Ba1 I40 Mg7 Rb24 in I$\bar{4}$m2
functional: ML-HSEsol
estimated E$_{gap}$: 4.3 eV

Pb2 Se3 Zn1 in Pnma
functional: ML-HSE06 hybrid DFT
estimated E$_{gap}$: 1.7 eV

ScPO4·2H2O in P21/c
functional: ML-HSE06 hybrid DFT
estimated E$_{gap}$: 7.0 eV

Ga2 Ge1 Te1 in R$\bar{3}$m
functional: ML-HSE06 hybrid DFT
estimated E$_{gap}$: 0.1 eV

C4 Ge1 Hg1 N4 Se4 in I$\bar{4}$
functional: ML-HSE06 hybrid DFT
estimated E$_{gap}$: 3.1 eV

Ba6PtHf5O18 in P3m1
functional: an ML model of an optimally tuned hybrid with spin-orbit coupling
estimated E$_{gap}$: 4.8 eV

CsBaAlS3 in Cmcm
functional: ML-HSE06 hybrid DFT
estimated E$_{gap}$: 3.6 eV

Ga1 Mg1 O4 Rh1 in P4$_{1}$
functional: ML-HSE06 hybrid DFT
estimated E$_{gap}$: 3.4 eV